# ML estimates for materials that may not exist (not first-principles results)

Within ML-DFT-r2SCAN, ordered La3NiSb0.25P0.75 in P3m1, #156 is found to have a width of the hyperbolic region of 0.00 eV. Ga2TaMg in P4/mmm, #123 was studied in ML-DFT-r2SCAN, where its width of the hyperbolic region equals 0.00 eV. Within ML-DFT-r2SCAN, Pd2Ni3Be3 in Pmmm, #47 is found to have a width of the hyperbolic region of 0.00 eV. Within ML-DFT-r2SCAN, In4Ag2Zr3 in C2/m, #12 is found to have a width of the hyperbolic region of 0.00 eV. Within ML-DFT-r2SCAN, Ca3Ga6Ni2Pt6 in P-6m2 is found to have a width of the hyperbolic region of 0.00 eV. Within ML-DFT-r2SCAN, GaNb3Zn4Li2 in P-4m2, #115 is found to have a width of the hyperbolic region of 0.00 eV. Al2InMg in Cmcm, #63 was studied in ML-DFT-r2SCAN, where its width of the hyperbolic region equals 0.00 eV. Within ML-r²SCAN+rVV10, Dy4BaAs5 in C2/m, #12 is found to have a width of the hyperbolic region of 0.00 eV. Zr4Sc3Ca in R-3m, #166 was studied in ML-DFT-r2SCAN, where its width of the hyperbolic region equals 0.00 eV. Pt4Pd4Sb in I4/mmm, #139 was studied in ML-DFT-r2SCAN, where its width of the hyperbolic region equals 0.00 eV. Sr6MgRhN8 in P42/mmc was studied in ML-DFT-r2SCAN, where its width of the hyperbolic region equals 0.22 eV. Within ML-DFT-r2SCAN, Ge2La6Bi in C2/m, #12 is found to have a width of the hyperbolic region of 0.00 eV. Within ML-DFT-r2SCAN, Zn8Mg4Sr in I4/mmm, #139 is found to have a width of the hyperbolic region of 0.00 eV. Within ML-DFT-r2SCAN, MoNb2B6 in P6/mmm, #191 is found to have a width of the hyperbolic region of 0.00 eV. Within ML-DFT-r2SCAN, In6NiSr in P4/mmm, #123 is found to have a width of the hyperbolic region of 0.00 eV. Al10Cr2Mg in Cmcm, #63 was studied in ML-DFT-r2SCAN, where its width of the hyperbolic region equals 0.00 eV. Within ML-DFT-r2SCAN, PtAgCu8In4Ba8 in Cmmm, #65 is found to have a width of the hyperbolic region of 0.00 eV. ZnZrTi2 in P2/m, #10 was studied in ML-DFT-r2SCAN, where its width of the hyperbolic region equals 0.00 eV. Within ML-DFT-r2SCAN, SnPd5Sr2 in I4mm, #107 is found to have a width of the hyperbolic region of 0.00 eV. La2Ti16Ag2N9 in P4/mmm was studied in ML-DFT-r2SCAN, where its width of the hyperbolic region equals 0.00 eV. GaMg4Ba in Pmma, #51 was studied in ML-DFT-r2SCAN, where its width of the hyperbolic region equals 0.00 eV. AuNi2 in P-1, #2 was studied in ML-DFT-r2SCAN, where its width of the hyperbolic region equals 0.00 eV. Within ML-DFT-r2SCAN, Ba2GaSn2 in C2/m is found to have a width of the hyperbolic region of 0.00 eV. Al7Ag5Y in Imm2, #44 was studied in ML-DFT-r2SCAN, where its width of the hyperbolic region equals 0.00 eV. Pd3RhHf2 in P4/mmm, #123 was studied in ML-DFT-r2SCAN, where its width of the hyperbolic region equals 0.00 eV. Within ML-r²SCAN+rVV10, Zr4SiTe5 in C2/m, #12 is found to have a width of the hyperbolic region of 0.11 eV. Within ML-DFT-r2SCAN, CeTi4Sc3 in Pmm2, #25 is found to have a width of the hyperbolic region of 0.00 eV. Within ML-DFT-r2SCAN, Pt2La7Si2 in Imm2, #44 is found to have a width of the hyperbolic region of 0.00 eV. Ir2TaScLa in I-4m2, #119 was studied in ML-DFT-r2SCAN, where its width of the hyperbolic region equals 0.00 eV. Within ML-DFT-r2SCAN, La2GeGa6 in P-3m1, #164 is found to have a width of the hyperbolic region of 0.00 eV. Within ML-DFT-r2SCAN, Ga2Au3Y2 in Cmcm, #63 is found to have a width of the hyperbolic region of 0.00 eV. Within ML-DFT-r2SCAN, Mo24SnGa3In2Ta9 in P-4m2, #115 is found to have a width of the hyperbolic region of 0.00 eV.